Machine-learning estimates, not calculations

wurtzite AlN [P63mc], Al on N's site next to Si on Al's site by ML-predicted DFT-HSE06 -> association energy for Al_N[-] + Si_Al[+] ⇌ (Al_N-Si_Al)[0] (positive means attraction) 1.65 eV
HfSiO₄ (hafnium silicate) [I4₁/amd], vacancy-Y pair (V_Si–Y_Hf) by ML-estimated DFT-HSE06 -> association energy for Y_Hf[-] + V_Si[2+] ⇌ (Y_Hf-V_Si)[+] (positive means attraction) 1.22 eV
alpha-quartz germanium dioxide [P3₁21], P-Lu pair (P_Ge–Lu_Ge) by estimated DFT-HSE06 -> association energy for Lu_Ge[+] + P_Ge[+] ⇌ (Lu_Ge-P_Ge)[2+] (positive means attraction) 0.26 eV
4H-silicon carbide, Sc-Ga pair (Sc_C–Ga_Si) by surrogate DFT-HSE06 (remark: shallow levels aren't counted) -> trap level E_t − E_v (-/2-) 2.68 eV
LaAlO₃ (lanthanum aluminate) [R3̄c], Nb interstitial migration, rhombohedral, 2+ charge state by surrogate DFT-r2SCAN -> migration barrier 1.94 eV
diamond cubic silicon, Fe-Se pair (Feᵢ–Se_Si) by surrogate DFT-HSE06 -> association energy for neutral pair from neutral constituents (positive means attraction) 0.57 eV
Cu2O [Pn-3m], Ru migration by the interstitial mechanism, cuprite, charge +1 by estimated DFT-HSE06 -> migration barrier 0.7 eV
β-Si3N4 [P63/m], Ge on Si's site next to P on Si's site by ML-predicted DFT-HSE06 (remark: shallow levels aren't counted) -> trap level E_t − E_v (3-/5-) 5.65 eV
CdTe (cadmium telluride) [F4̄3m], Si interstitial migration, zinc-blende, 4+ charge state by surrogate DFT-r2SCAN -> migration barrier 1.32 eV
alpha-gallium nitride, W-Se pair (W_Ga–Se_N) by ML-predicted DFT-HSE06 -> association energy for Se_N[+] + W_Ga[3+] ⇌ (Se_N-W_Ga)[4+] (positive means attraction) -1.7 eV
tetragonal strontium titanate, Ti-Fe pair (Tiᵢ–Fe_Sr) by ML-estimated DFT-HSE06 -> association energy for neutral pair from neutral constituents (positive means attraction) 1.81 eV
hcp Ru, diffusion of ruthenium-site chlorine via ruthenium vacancies by estimated DFT-r2SCAN -> migration barrier 1.82 eV
HfO2 [Pca21], Lu on Hf's site next to Sr on Hf's site by ML-DFT-HSE06 -> association energy for Lu_Hf[-] + Sr_Hf[2-] ⇌ (Lu_Hf-Sr_Hf)[3-] (positive means attraction) -0.3 eV
HfZrO₄ (HZO) [Pc], O-Li pair (Oᵢ–Li_Zr), an ordered alloy by surrogate DFT-HSE06 -> association energy for Li_Zr[-] + Oᵢ[0] ⇌ (Li_Zr-Oᵢ)[-] (positive means attraction) 1.55 eV
bixbyite indium oxide [Ia3̄], F-Ba pair (Fᵢ–Ba_In) by ML-estimated DFT-HSE06 -> association energy for Ba_In[-] + Fᵢ[-] ⇌ (Ba_In-Fᵢ)[2-] (positive means attraction) 0.21 eV
cubic diamond (carbon), Mn-N pair (Mnᵢ–N_C) by ML-DFT-HSE06 (remark: shallow levels aren't counted) -> trap level E_t − E_v (2+/+) 1.04 eV
diamond-cubic germanium [Fd3̄m], O-B pair (O_Ge–B_Ge) by surrogate DFT-HSE06 (remark: shallow levels aren't counted) -> trap level E_t − E_v (0/-) 0.59 eV
InGaZnO₄ (IGZO) [P2/m], Na-Li pair (Na_Ga–Li_Zn), an ordered alloy by surrogate DFT-HSE06 -> association energy for neutral pair from neutral constituents (positive means attraction) 0.75 eV
2H-molybdenum disulfide [P6₃/mmc], Si-Nb pair (Si_S–Nb_Mo) by ML-predicted DFT-HSE06 -> association energy for Fermi level at the valence band maximum (positive means attraction) 0.22 eV
rutile titanium dioxide [P4₂/mnm], Sn-Nb pair (Sn_Ti–Nb_Ti) by ML-estimated DFT-HSE06 -> association energy for neutral pair from neutral constituents (positive means attraction) -0.07 eV
rutile SnO2 [P42/mnm], Ba on Sn's site next to interstitial Li by estimated DFT-HSE06 -> association energy for Ba_Sn[2-] + Liᵢ[+] ⇌ (Ba_Sn-Liᵢ)[-] (positive means attraction) 1.16 eV
alpha-quartz silica [P3₂21], Fe-Mg pair (Feᵢ–Mg_Si) by ML-predicted DFT-HSE06 -> association energy for neutral pair from neutral constituents (positive means attraction) 5.4 eV
ceria (CeO2) [Fm-3m], Ge on Ce's site next to interstitial Co by ML-predicted DFT-HSE06 (remark: shallow levels aren't counted) -> trap level E_t − E_v (+/-) 2.92 eV
hexagonal lanthanum oxide [P3̄m1], H-Cl pair (Hᵢ–Cl_O) by surrogate DFT-HSE06 -> association energy for Cl_O[0] + Hᵢ[-] ⇌ (Cl_O-Hᵢ)[-] (positive means attraction) 0.25 eV
cubic gallium arsenide, Sn-Mn pair (Sn_Ga–Mn_Ga) by ML-DFT-HSE06 (remark: shallow levels aren't counted) -> trap level E_t − E_v (+/0) 0.13 eV
zinc-blende aluminum arsenide, K-Si pair (Kᵢ–Si_Al) by ML-estimated DFT-HSE06 -> association energy for Si_Al[+] + Kᵢ[+] + 2 e⁻ ⇌ (Si_Al-Kᵢ)[0] (positive means attraction) 0.09 eV
h-BN [P63/mmc], Fe on B's site next to interstitial Na by ML-predicted DFT-HSE06 (remark: shallow levels aren't counted) -> trap level E_t − E_v (0/-) 5.45 eV
cubic indium phosphide [F4̄3m], Li-As pair (Liᵢ–As_In) by ML-DFT-HSE06 -> association energy for neutral pair from neutral constituents (positive means attraction) 0.38 eV
CaF2 [Fm-3m], S migration by the interstitial mechanism, fluorite-type, charge -2 by surrogate DFT-r2SCAN -> migration barrier 1.12 eV
2H-tungsten diselenide, Si-Ca pair (Si_W–Ca_W) by estimated DFT-HSE06 -> association energy for Fermi level at the conduction band minimum (positive means attraction) -1.11 eV
cubic gallium antimonide, Sc-Al pair (Sc_Ga–Al_Ga) by ML-predicted DFT-HSE06 -> association energy for Fermi level at the conduction band minimum (positive means attraction) 0 eV
ZnO [P63mc], Ru migration by the interstitial mechanism, wurtzite, charge +3 by ML-DFT-HSE06 -> migration barrier 1.29 eV